Estimated by a model fitted to DFT

{"compound": "bulk 2H-molybdenum disulfide", "system": "migration of the bismuth interstitial, 3+ charge state", "method": "ML-r2SCAN", "migration barrier [eV]": 1.54}
{"compound": "zinc-blende ZnS", "system": "zinc-vacancy-assisted migration of zinc-site nickel, 1- charge state", "method": "ML-r2SCAN", "migration barrier [eV]": 1.37}
{"compound": "zinc telluride", "system": "migration of the cobalt interstitial, 1- charge state", "method": "surrogate r2SCAN", "migration barrier [eV]": 0.58}
{"compound": "silicon", "system": "migration of the chromium interstitial, 1+ charge state", "method": "surrogate HSE06", "migration barrier [eV]": 0.75}
{"compound": "rhombohedral lithium tantalate", "system": "migration of the zirconium interstitial, 2+ charge state", "method": "ML-estimated r2SCAN", "migration barrier [eV]": 2.25}
{"compound": "anatase titanium dioxide", "system": "migration of the vanadium interstitial, 3+ charge state", "method": "ML-predicted r2SCAN", "migration barrier [eV]": 1.19}
{"compound": "rock-salt zirconium nitride", "system": "nitrogen-vacancy-assisted migration of nitrogen-site scandium", "method": "ML-r2SCAN", "migration barrier [eV]": 3.71}
{"compound": "ZnSe", "space_group": "F-43m", "system": "Fe migration by the interstitial mechanism, zinc-blende, charge 0", "method": "estimated HSE06", "migration barrier [eV]": 0.54}
{"compound": "ordered zinc-blende Si0.5Ge0.5", "system": "migration of the gold interstitial, neutral charge state", "method": "ML-predicted r2SCAN", "migration barrier [eV]": 0.47}
{"compound": "indium phosphide", "system": "migration of the gold interstitial, 1+ charge state", "method": "ML-r2SCAN", "migration barrier [eV]": 0.65}
{"compound": "GeO2", "space_group": "P42/mnm", "system": "Bi migration by the interstitial mechanism, rutile, charge +5", "method": "ML-predicted HSE06", "migration barrier [eV]": 1.98}
{"compound": "gallium nitride", "system": "migration of the manganese interstitial, 3+ charge state", "method": "estimated HSE06", "migration barrier [eV]": 1.34}
{"compound": "orthorhombic yttrium fluoride", "system": "migration of the cobalt interstitial, 1+ charge state", "method": "ML-HSE06", "migration barrier [eV]": 1.21}
{"compound": "CaF2", "space_group": "Fm-3m", "system": "Si migration by the interstitial mechanism, fluorite-type, charge +4", "method": "surrogate r2SCAN", "migration barrier [eV]": 2.37}
{"compound": "corundum alumina", "system": "migration of the phosphorus interstitial, 3+ charge state", "method": "surrogate r2SCAN", "migration barrier [eV]": 2.81}
{"compound": "orthorhombic nickel monosilicide", "system": "silicon-vacancy-assisted migration of silicon-site palladium", "method": "estimated r2SCAN", "migration barrier [eV]": 1.7}
{"compound": "tetragonal zirconia", "system": "migration of the helium interstitial, neutral charge state", "method": "ML-HSE06", "migration barrier [eV]": 1.28}
{"compound": "ZrSiO4", "space_group": "I41/amd", "system": "C migration by the interstitial mechanism, zircon-type, charge 0", "method": "ML-estimated r2SCAN", "migration barrier [eV]": 1.71}
{"compound": "wurtzite beryllium oxide", "system": "migration of the zirconium interstitial, 4+ charge state", "method": "estimated HSE06", "migration barrier [eV]": 2.78}
{"compound": "ordered zinc-blende In0.5Ga0.5As", "system": "migration of the niobium interstitial, 2+ charge state", "method": "ML-r2SCAN", "migration barrier [eV]": 1.21}
{"compound": "MgO", "space_group": "Fm-3m", "system": "Fe migration by the interstitial mechanism, rock-salt, charge +3", "method": "ML-estimated r2SCAN", "migration barrier [eV]": 0.84}
{"compound": "zircon-type hafnium silicate", "system": "migration of the selenium interstitial, neutral charge state", "method": "estimated r2SCAN", "migration barrier [eV]": 0.49}
{"compound": "Y2O3", "space_group": "Ia-3", "system": "P migration by the interstitial mechanism, bixbyite, charge +5", "method": "ML-r2SCAN", "migration barrier [eV]": 2.74}
{"compound": "cuprite cuprous oxide", "system": "migration of the tungsten interstitial, 1+ charge state", "method": "estimated r2SCAN", "migration barrier [eV]": 0.92}
{"compound": "CdTe", "space_group": "F-43m", "system": "O migration by the vacancy mechanism, zinc-blende, on Te's site, paired with a vacancy of Te, charge +1", "method": "ML-r2SCAN", "migration barrier [eV]": 1.45}
{"compound": "gallium arsenide", "system": "arsenic-vacancy-assisted migration of arsenic-site iodine, 1- charge state", "method": "ML-predicted r2SCAN", "migration barrier [eV]": 3.12}
{"compound": "Ga2O3", "space_group": "C2/m", "system": "C migration by the interstitial mechanism, β-phase, charge +2", "method": "ML-estimated HSE06", "migration barrier [eV]": 1.42}
{"compound": "bixbyite indium oxide", "system": "migration of the tellurium interstitial, neutral charge state", "method": "ML-estimated r2SCAN", "migration barrier [eV]": 1.23}
{"compound": "TaC", "space_group": "Fm-3m", "system": "Ag migration by the vacancy mechanism, rock-salt, on Ta's site, paired with a vacancy of Ta", "method": "estimated r2SCAN", "migration barrier [eV]": 4.37}
{"compound": "fluorite-type cobalt disilicide", "system": "cobalt-vacancy-assisted migration of cobalt-site nickel", "method": "ML-r2SCAN", "migration barrier [eV]": 2.56}
{"compound": "germanium", "system": "germanium-vacancy-assisted migration of germanium-site selenium, neutral charge state", "method": "surrogate r2SCAN", "migration barrier [eV]": 1.39}
{"compound": "SnO2", "space_group": "P42/mnm", "system": "Br migration by the vacancy mechanism, rutile, on O's site, paired with a vacancy of O, charge +3", "method": "ML-estimated HSE06", "migration barrier [eV]": 2.22}